Output of a DFT surrogate (not calculations)

We ran ML-r2SCAN with HSE06 band edges on Ga on Ge's site in GeSi7 (P-43m) (in the growth that favours it most) (remark: further charges may be stable) and found that its E_form (E_F at midgap) is 0.51 eV. When 1L-HfS2 in contact with aluminum (111) is calculated with ML-r2SCAN+rVV10 with HSE06 band edges (remark: this method failed a lab check), the electron barrier height is 0.28 eV. We ran ML-HSE06 hybrid DFT on perovskite DyVO3 and found that its high-frequency dielectric constant ε_∞ is 4.69. When Al0.3125Ga0.6875As0.5Sb0.5/In0.375Al0.625As on InP(001) is calculated with ML-HSE06 + SOC (remark: this method failed a lab check), the valence-band edge of Al0.3125Ga0.6875As0.5Sb0.5 above that of In0.375Al0.625As is 0.56 eV. When the OsTa/amorphous hafnium oxide interface, with 4.5 interfacial O atoms per nm² is calculated with ML-r2SCAN meta-GGA (remark: a learned potential made the glass; this method failed a lab check), the effective work function (EWF) is 4.31 eV. We ran ML-r2SCAN+rVV10 on Ba2SbSe3 (Immm) and found that its modulus of elasticity in shear is 19.1 GPa. We ran ML-r2SCAN+rVV10 with HSE06 band edges on 1L-WSSe (S side down) in contact with nickel (111) (remark: this method failed a lab check) and found that its electron barrier height is 0.69 eV. We ran ML-r2SCAN meta-GGA on amorphous Mg61Sn26Ti8B5 (remark: a learned potential made the glass; the modulus is about 15% above a fully relaxed glass's) and found that its elastic modulus (E) is 49.7 GPa. When Ta5Si3 on InGaAs2(110) is calculated with ML-r2SCAN with HSE06 band edges (remark: this method failed a lab check), the electron barrier height is -0.13 eV. We ran ML-r2SCAN meta-GGA on Sc2NiTiO6 (P21/c) and found that its bulk modulus K is 199 GPa. We ran ML-r2SCAN meta-GGA on crystalline ZnW on amorphous HfSiO4 with 4.5 O/nm² between them (remark: a learned potential made the glass) and found that its unrelaxed W_ad is 1.59 J/m^2. We ran ML-r2SCAN on a learned potential's paths on Ti migration by the interstitial mechanism in Ti5Pt3Al (P63/mcm) (path: the easiest) and found that its E_mig is 0.42 eV. We ran ML-HSE06 hybrid DFT on Sr8Ca4Sb3Se3O3 (R3m) and found that its estimated electronic band gap is 0.00 eV. We ran ML-RPBE on the Y2PdGa (21-31) surface (R3m) and found that its E_ads of CO (RPBE) is -1.57 eV. When the c-BN (100)/AlGaN2 (100) [wurtzite (11-20)] interface is calculated with ML-r2SCAN+rVV10 (remark: this method failed a lab check), the ideal work of separation is 3.88 J/m^2. We ran ML-r2SCAN meta-GGA on InBi4RhBr2O8 (P2) and found that its enthalpy of formation is -1.27 eV atom⁻¹.